## BaPt2Se3 in P42/mnm, neutral Se vacancy, Se-rich
ML-r2SCAN+rVV10 results
defect formation energy: 2.8 eV

## olivine-type Mg$_{2}$GeSe$_{4}$, Zn on the Mg site (Zn$_{\mathrm{Mg}}$)
ML-r2SCAN with HSE06 band edges results
remark: further charges may be stable
(0/+) CTL above the VBM: 0.1 eV

## SnCdAsP in I2$_{1}$2$_{1}$2$_{1}$, orthorhombic, In on the Cd site (In$_{\mathrm{Cd}}$)
ML-HSE06 results
remark: further charges may be stable
(0/+) CTL above the VBM: 0.7 eV

## P6$_{3}$/mmc Mo$_{2}$GaC (0001)/P3$_{1}$21 BeF$_{2}$ (10$\bar{1}$1) interface
ML-r2SCAN+rVV10 with HSE06 band edges results
remark: this method failed a lab check
n-SBH: 3.4 eV

## Pb (110)/single-layer PdSe$_{2}$
ML-r2SCAN+rVV10 with HSE06 band edges results
remark: this method failed a lab check
n-SBH: 0.7 eV

## ordered HgS$_{0.2}$Se$_{0.8}$ in I$\bar{4}$, tetragonal
ML-r2SCAN results
predicted VBM–CBM gap: 0.0 eV

## TaBa$_{3}$Se$_{4}$ in Pnma, orthorhombic, (111) slab
ML-r2SCAN+rVV10 results
electron work function: 2.4 eV

## Mo$_{4}$GaLi$_{2}$K$_{3}$O$_{16}$ in I$\bar{4}$2d, tetragonal
ML-r2SCAN results
remark: without LO-TO splitting
highest optical phonon frequency at Γ: 972 1/cm

## Al0.1875Ga0.8125As0.6875P0.3125/In0.5Al0.375Ga0.125As on GaSb(110)
ML-HSE06 + SOC results
remark: this method failed a lab check
VBM of Al$_{0.1875}$Ga$_{0.8125}$As$_{0.6875}$P$_{0.3125}$ relative to In$_{0.5}$Al$_{0.375}$Ga$_{0.125}$As: 0.2 eV

## SrSiON glass (27.9 at.% Sr, 17.8 at.% Si, 35.8 at.% O and 18.5 at.% N)
an ML model of a learned potential results
mass density (ρ): 4.0 g/cc

## F$\bar{4}$3m ZnSe (110)/Fm$\bar{3}$m Rb$_{2}$TeCl$_{6}$ (100) heterostructure
ML-r2SCAN+rVV10 with HSE06 band edges results
VBM of ZnSe relative to Rb$_{2}$TeCl$_{6}$: 1.0 eV

## crystalline Mo3TiN4 on amorphous ZrO2
ML-r2SCAN results
remark: a learned potential made the glass; this method failed a lab check
EWF: 3.8 eV

## BaAlO$_{4}$B in Pccn, orthorhombic
ML-HSE06 results
high-frequency dielectric constant: 2.6

## HfAcN$_{2}$ in R$\bar{3}$m, rhombohedral, (01$\bar{1}$2) slab
ML-r2SCAN results
E$_{surf}$: 1.0 J m⁻²

## Co$_{2}$KSb$_{2}$ in I4/mmm, tetragonal
ML-r2SCAN results
shear modulus of elasticity: 21 GPa

## HfSiO4 in Cmmm, (151) surface
ML-r2SCAN results
E$_{ad}$ of N using r²SCAN: 2.1 eV

## Pt$_{2}$CdB in P6$_{2}$22, hexagonal, (21$\bar{3}$0) slab
ML-r2SCAN results
E$_{surf}$: 1.3 J m⁻²

## Ti$_{13}$Sc$_{19}$N$_{32}$ in C222$_{1}$, orthorhombic
ML-r2SCAN results
B$_{0}$: 236 GPa

## I4/mcm V$_{5}$Si$_{3}$ (110)/Fm$\bar{3}$m MgO (100) interface
ML-r2SCAN+rVV10 with HSE06 band edges results
remark: this method failed a lab check
n-SBH: 2.4 eV

## Ba$_{15}$Ge$_{4}$N$_{7}$ in P1, triclinic
ML-r2SCAN results
predicted VBM–CBM gap: 0.0 eV

## interface between CoSi and AlP (001)
ML-r2SCAN with HSE06 band edges results
remark: this method failed a lab check
n-SBH: 0.8 eV

## interface of AlAs$_{1-x}$P$_{x}$ (x = 0.3125) with InP$_{1-x}$Sb$_{x}$ (x = 0.125), coherently strained to (110)-oriented GaAs
ML-HSE06 + SOC results
remark: this method failed a lab check
VBM of AlAs$_{0.6875}$P$_{0.3125}$ relative to InP$_{0.875}$Sb$_{0.125}$: -0.8 eV

## CuErBaTe$_{3}$ in Cmcm, orthorhombic
ML-r2SCAN+rVV10, quasi-harmonic to first order results
mean linear thermal expansion coefficient at 300 K from r2SCAN: 15 10⁻⁶/K

## KAsIrF$_{10}$ in R$\bar{3}$m, rhombohedral
ML-HSE06 results
high-frequency dielectric constant: 2.1